Machine-learning estimates, not calculations

half-Heusler TmNiSb(100) covered by orthorhombic AuSn4(010) was studied in estimated r²SCAN+rVV10 (remark: this method failed a lab check: work of separation), where its work of interfacial separation equals 1.94 J/m^2.
Within estimated r²SCAN+rVV10, P4/mmm BaNb7O9(001) on P63/mmc Cd(10-11) is found to have a work of interfacial separation of 0.85 J/m^2.
Within estimated r²SCAN+rVV10, I4/mmm In(101) on P63/mmc Tc(0001) is found to have a work of interfacial separation of 2.85 J/m^2.
P-3m1 TiSe2(0001) on P4/mmm MnIr(110) was studied in estimated r²SCAN+rVV10, where its work of interfacial separation equals 1.69 J/m^2.
Within estimated r²SCAN+rVV10, P63/m Sr3GaN3(10-11) on P42/mnm TiO2(100) is found to have a work of interfacial separation of 0.98 J/m^2.
bcc Nb(110) covered by L12 NbIr3(110) was studied in estimated r²SCAN+rVV10, where its work of interfacial separation equals 5.74 J/m^2.
Within estimated r²SCAN+rVV10, Fm-3m KI(100) on P-6m2 InSe(0001) is found to have a work of interfacial separation of 0.2 J/m^2.
Within estimated r²SCAN+rVV10, orthorhombic SrGa2Te4(010) covered by rhombohedral PtTe(0001) (remark: this method failed a lab check: work of separation) is found to have a work of interfacial separation of 0.42 J/m^2.
orthorhombic Ge2ON2(010) covered by hexagonal ZrNi3(0001) was studied in estimated r²SCAN+rVV10 (remark: this method failed a lab check: work of separation), where its work of interfacial separation equals 3.29 J/m^2.
cubic Fe(110) covered by orthorhombic Nb3B4(101) was studied in estimated r²SCAN+rVV10, where its work of interfacial separation equals 4.44 J/m^2.
Within estimated r²SCAN+rVV10, Ag(111) deposited on Al-terminated 312 MAX-structured Ti3AlC2(0001) (remark: this method has passed no lab check, and failed one on pairs that react) is found to have a work of separation (WoS) of 2.43 J/m^2.
Within estimated r²SCAN+rVV10, rhombohedral Ba2NF(01-12) covered by tetragonal Co2B(101) (remark: this method failed a lab check: work of separation) is found to have a work of interfacial separation of 0.8 J/m^2.
cubic MgAg(110) covered by pyrite-type PdSb2(111) was studied in estimated r²SCAN+rVV10, where its work of interfacial separation equals 1.92 J/m^2.
Within estimated r²SCAN+rVV10, chalcopyrite CuBS2(103) covered by fcc Ag(111) (remark: this method failed a lab check: work of separation) is found to have a work of interfacial separation of 0.93 J/m^2.
rhombohedral Bi2Se3(0001) covered by cubic NbO(100) was studied in estimated r²SCAN+rVV10 (remark: this method failed a lab check: work of separation), where its work of interfacial separation equals 2.43 J/m^2.
tetragonal HfSiS(001) covered by orthorhombic SrRuO3(010) was studied in estimated r²SCAN+rVV10, where its work of interfacial separation equals 0.74 J/m^2.